Estimates, from a fitted model

For each compound: ML-estimated stiffness coefficient C12 [gigapascals]; ML-estimated formation enthalpy [eV/atom]
FeH3: 54 0.08
V₀.₀₆Mo₀.₉₄ (space group No. 229): 160 -0.03
Rb₂Gd₃Sb₃S₁₃: 20 -1.20
Pb3MgTa2O9 (space group Pm-3m): 80 -2.37
Fe₀.₃₄Ru₀.₆₆: 170 0.06
NbZn: 110 -0.16
ScAg₃.₆Ge₀.₄: 72 -0.26
CeMn₃Ni₂: 63 -0.26
Cs₃Rb₃GeBr₄Cl₆: 7.3 -1.90
Ag0.99Au0.01: 90 0.00
Fe2.51In0.026Al0.234O4: 140 -1.84
KZnCl₃: 13 -1.82
Ce₀.₂Dy₀.₈: 25 -0.04
CaLiCl₃: 17 -2.50
Mn0.25Cu0.75: 110 0.00
PdAs: 110 -0.40
Sr₂Mo (space group No. 194): 17 0.19
ZnCd: 40 -0.02
ScCo2B2C: 150 -0.51
Zn₀.₈Co₆.₃₂W₀.₈₃₆Rh₀.₀₄₄: 160 -0.01
SrCrAl₂O₇: 48 -2.84
LuGa₂Ni₂C: 110 -0.51
ScFeF₆: 6.0 -3.39
Sn₀.₉Cd₀.₁O₂: 150 -1.93
Fe₀.₁₈Ni₀.₈₂ (space group No. 225): 150 -0.08
CuIr (space group No. 221): 200 0.10
Sn₀.₃₇Bi₀.₆₃: 35 -0.04
Tb₀.₉Ho₀.₁: 26 -0.08
F2: 3.6 -0.22
MoC: 220 -0.19
Mo₀.₅Sc₀.₅: 90 -0.07
Cs4CdBi2Cl12: 13 -1.67